# Predictions of a model fitted to DFT for real and hypothetical materials (not first-principles results)

When a Pt₃Ge(211) contact to tetraindium triselenide (010) is calculated with ML-r2SCAN+rVV10 with HSE06 band edges (remark: this method failed a lab check), the Φ_Bn is 0.28 eV.
When amorphous Na–In–O (36.6 at.% Na, 18 at.% In and 45.4 at.% O) is calculated with ML-r2SCAN+rVV10 (remark: a learned potential made the glass), the formation energy E_f is -1.74 eV atom⁻¹.